# Surrogate-model predictions for real and hypothetical materials (not simulated directly)

Si0.15625Ge0.8125Sn0.03125/Si0.4375Ge0.5625 on Ge(001)
functional: ML-HSE06 with spin–orbit coupling
remark: this method failed a lab check
electron barrier from the first layer into the second: -0.32 eV